| formula | theory | remark | electron injection barrier [eV] |
|---|---|---|---|
| orthorhombic IrGe(011) on cubic KTaO$_{3}$(110) | ML-r2SCAN+rVV10 with HSE06 band edges | this method failed a lab check | -0.2 |
| CsCl-type NdHg(100) on SiO$_{2}$(100) [I$\bar{4}$2d] | ML-r2SCAN+rVV10 with HSE06 band edges | this method failed a lab check; 4f levels left out | 2.1 |
| Pm-3m NiAl(111) on Cm AlGa3N4(010) [wurtzite (11-20)] | ML-r2SCAN+rVV10 with HSE06 band edges | this method failed a lab check | 1.4 |
| delafossite PtCoO$_{2}$(11$\bar{2}$0) on 4H SiC(0001)B, coincidence cell 3 | ML-r2SCAN+rVV10 with HSE06 band edges | this method failed a lab check | 1.8 |